According to ML-r²SCAN, Ga₈Sb₄AsN₃ (P4̄m2) has a non-SOC r2SCAN band gap of 0.10 eV.

According to ML-r²SCAN, KCl₂F (P4/mmm) has a non-SOC r2SCAN band gap of 2.48 eV.